Estimated by a model fitted to DFT

zinc-blende SiC, single Pt atom replacing Si as a nearest neighbour of one Na atom in place of a host Si atom / ML-estimated HSE06 / binding energy (positive if they attract) (Fermi level at mid-gap) 0.82 eV
hexagonal La2O3 (P-3m1), Ge in place of one La atom paired with Li replacing a La atom / ML-estimated HSE06 / charge-neutral pair binding energy 3.18 eV
ZB GaAs, substitutional Ge on the Ga sublattice paired with Si replacing a Ga atom / surrogate HSE06 / binding energy (positive if they attract) (Fermi level at mid-gap) -0.29 eV
quartz-type GeO2, +1 state of interstitial Mn atoms / ML-estimated r2SCAN / migration barrier 0.31 eV
ZB InP, one S atom in place of a host P atom immediately neighbouring an interstitial Fe atom / ML-estimated HSE06 / charge-conserving binding energy for S_P(+1) + Fe_i(+1) → S_P–Fe_i(+2) -0.39 eV
bulk hexagonal BN, complex of substitutional Cl on the N sublattice and a Ni_i interstitial / surrogate HSE06 / pair binding energy at total charge -1 2.89 eV
rock-salt MgO, Se substituting O and migrating via a O vacancy [0] / estimated r2SCAN / activation energy for migration 5.01 eV
α-quartz SiO2, As on Si's site next to interstitial K / ML-predicted HSE06 / binding energy in the neutral charge state 4.86 eV
InGaZnO4 (P2/m), Cd on In's site next to Sn on Zn's site, an ordered alloy / ML-predicted HSE06 / energy released by the reaction Cd_In(-1) + Sn_Zn(+2) → Cd_In–Sn_Zn(+1) 0.68 eV
beta-Ga2O3, single C atom replacing O directly beside substitutional Ge on the Ga site / ML-predicted HSE06 / energy released by the reaction C_O(+4) + Ge_Ga(+1) → C_O–Ge_Ga(+5) -1.06 eV
Al2O3, Ta on interstitial sites carrying total charge +3, θ-phase / surrogate r2SCAN / diffusion barrier 1.7 eV
zinc-blende AlAs, Zn-on-Al substitution next to Ba occupying one Al site / ML-estimated HSE06 (remark: shallow levels aren't counted) / E(+1/0) − E_VBM 0.04 eV
CuAu-I ordered InGaAs2 (P-4m2), As vacancy as a nearest neighbour of the Ba-on-Ga substitution, an ordered alloy / ML-predicted HSE06 (remark: shallow levels aren't counted) / (+1/0) level measured from the valence band maximum 0.2 eV
HfSiO4, P in interstitial configuration, q = +3, zircon-type / ML-estimated HSE06 / migration barrier 1.87 eV
2H-WSe2 (P63/mmc), V_W vacancy beside Be replacing a W atom / ML-HSE06 (remark: shallow levels aren't counted) / 0/-1 level relative to the VBM 0.53 eV
zinc-blende ZnSe, Zn-site Mo with an adjacent Zn vacancy with charge -1 / ML-predicted HSE06 / diffusion barrier 1.8 eV